Formula, Theory, Electron barrier [eV]
TiAl(101) deposited on quartz-type GeO2(0001), ML-r2SCAN+rVV10 with HSE06 band edges, 0.61